Tl4Mn4SrBa3Br20 in C2/c
functional: ML-r²SCAN+rVV10
distance to the next valence band of its spin: 0.005 eV

SnNi4Ca33O38 in R3
functional: ML-r²SCAN+U
Young's modulus: 182 GPa